Estimates, from a fitted model

# ML-estimated Debye characteristic temperature [K]
Ru₀.₈Au₀.₂ is 409
NbFe6Si4 is 534
Nb₁.₇₅Cr₁.₂₅ is 376
SrCu₈N₄ is 298
Nb₃Pd is 315
BaSn₃Ir is 216
TbAs₆ [P6₃/mmc] is 262
GdNbAu is 210
Cu₅Mg₂O₆ is 431
Sc₀.₈₄Nb₀.₁₆ is 328
MnMg₃ is 393
NdRhAl [Pnma] is 235
AgAsPd [F4̄3m] is 183
K₆Na₃InSb₄ is 183
SrGeRh is 238
Zr₀.₈Ga₀.₂As₁.₄Se₀.₅ is 313
Eu3B2La7 [R-3m] is 140
OsS3 is 302
Ag₅Sr₂O₆ is 258
GdSi2Pd4 [Cmmm] is 282
CaSb0.94As0.06 is 245
YPd₂B₂N [I4/mmm] is 373
Ba₂Ni₅O₆ [P3̄1m] is 316
Ca₀.₃Sr₀.₇Pd₃P is 232